Estimated by a model fitted to DFT

diamond cubic Si [Fd-3m], interstitial H beside O replacing a Si atom | ML-estimated HSE06 (remark: shallow levels aren't counted) | transition level above valence band (+1/0) 0.81 eV